Y<sub>9</sub>Ho<sub>8</sub>Zr<sub>3</sub>Si<sub>8</sub> in #156 | ML-r²SCAN (remark: 4f levels left out) | predicted band gap 0.00 eV
La3Ag2Sn in Cmmm, La migration by the interstitial mechanism, path: the easiest | ML-r2SCAN on a learned potential's paths | migration barrier 0.30 eV
Nb<sub>3</sub>Sn (111) [Pm-3n]/Al<sub>2</sub>O<sub>3</sub> (0001) [R-3c] | ML-r2SCAN+rVV10 with HSE06 band edges (remark: this method failed a lab check) | electron barrier 3.89 eV
RaZrTe3 in Pm-3m, (111) surface | ML-r²SCAN | surface energy 0.38 J/m2
Sc<sub>3</sub>NSe in #63, (112) surface | ML-r²SCAN | surface energy 1.11 J/m2
In<sub>2</sub>HfGeTe<sub>6</sub> in #143 | ML-r²SCAN | bulk modulus 16.4 GPa
C<sub>7</sub>H<sub>14</sub>ClNO<sub>6</sub> in #2, (10-1) surface | ML-r²SCAN | ionization potential 6.27 eV
Sr<sub>3</sub>CrN<sub>3</sub> in #176 | ML-HSE06 | predicted band gap 0.00 eV
TaB<sub>2</sub> (0001) [P6/mmm]/GaF<sub>3</sub> (01-12) [R-3c] | ML-r2SCAN+rVV10 with HSE06 band edges (remark: this method failed a lab check) | electron barrier 1.31 eV
Pbca HfO2(001) on P63/mmc WS2(0001) | ML-r2SCAN+rVV10 (remark: this method failed a lab check) | work of separation 0.33 J/m²
amorphous SiO<sub>2</sub>/HfO<sub>2</sub> with a mixed-oxide dipole layer (75% Ga, 25% P) | ML-r²SCAN (remark: a learned potential made the glass; this method failed a lab check; the HfO2 is largely crystalline) | threshold shift -0.002 V
Ba<sub>2</sub>Al<sub>2</sub>Te<sub>5</sub> in #36, at 300 kelvin | ML-r2SCAN+rVV10 | isotopically pure lattice thermal conductivity 0.75 W/(m K)
Ca<sub>12</sub>Nb<sub>6</sub>Ga<sub>10</sub>Cu<sub>5</sub>Si<sub>6</sub> in #8 | ML-r2SCAN+D4 | formation energy -0.46 eV/atom
melt-quenched amorphous germanium-antimony-tellurium-selenium (17 at.% Ge, 38 at.% Sb, 22 at.% Te and 23 at.% Se) | ML-r2SCAN+rVV10 (remark: a learned potential made the glass) | density 5.53 g/cm³
NaPd<sub>2</sub>PtGeSi in #44 | ML-r²SCAN | shear modulus 36.7 GPa
Zr<sub>3</sub>TiC in #63, (011) surface | ML-r²SCAN | adsorption energy of O by r2SCAN -3.83 eV
amorphous Si38Ta38Sr24 oxide | ML-HSE06 (remark: a learned potential made the glass) | predicted gap with tail states 5.05 eV
FeNi4Ge7F24 in Pa-3, (221) surface | an ML model of the study of adsorption in HSE06+D4 (starting from r2SCAN's structures) | adsorption energy of F by HSE06+D4 0.03 eV
Fe<sub>2</sub>Zn<sub>3</sub>Al in #65 | ML-r²SCAN | predicted band gap 0.00 eV
melt-quenched amorphous arsenic-tellurium-sulfur (14 at.% As, 80 at.% Te and 6 at.% S) | ML-r2SCAN+rVV10 (remark: a learned potential made the glass) | Young's modulus 18.8 GPa
InP<sub>0.875</sub>As<sub>0.125</sub>/InP<sub>0.375</sub>As<sub>0.625</sub> heterojunction (substrate: GaAs(001)) | ML-HSE06 + SOC (remark: this method failed a lab check) | hole barrier from the first layer into the second -0.33 eV
V in Mo at 650 K | ML-r²SCAN | free energy of segregation to grain boundaries -0.02 eV
Ga<sub>5</sub>Ni<sub>4</sub>Ir<sub>2</sub>Ru<sub>3</sub>Pt<sub>6</sub> in #115 | ML-r²SCAN | plasma frequency 3.21 eV
Zn<sub>3</sub>Sn in #44 | ML-r²SCAN | plasma frequency 8.61 eV